Approximate values from a learned model for materials that may not exist:

* cubic ScSe(100)/thortveitite-type In₂Si₂O₇(110): ML-r2SCAN+rVV10 (remark: this method failed a lab check) work of interfacial separation 1.62 J/m^2